Rough figures, taken from calculations and perturbed at random

## monoclinic HfO2, nearest-neighbor pair of interstitial N and Sn substituting for Hf
approximate HSE06 results
remark: N_i can rearrange into a lower defect
energy gain upon Sn_Hf(0) + N_i(+3) → Sn_Hf–N_i(+3): 0.47 eV

## TaN (P-6m2), Cr migration by the vacancy mechanism, WC-type, on Ta's site, paired with a vacancy of Ta
approximate r2SCAN results
activation energy for migration (within the (0 0 1) plane): 3.3 eV